Surrogate-model predictions

With surrogate r2SCAN+rVV10, we obtain for the interface between Zr(0001) and rock salt-type TiC(001) (remark: this method has passed no lab check, and failed one on pairs that react) an interface separation energy of 3.6 J m⁻².
With surrogate r2SCAN+rVV10, we obtain for Fm-3m Pd(110) on P43212 Cu2S(100) (remark: this method failed a lab check: work of separation) a work of separation per unit area of 1.9 J m⁻².
Calculations on Cmcm VB(010) on Pm-3m CoAl(110) with surrogate r2SCAN+rVV10 yield a work of separation per unit area of 4.6 J m⁻².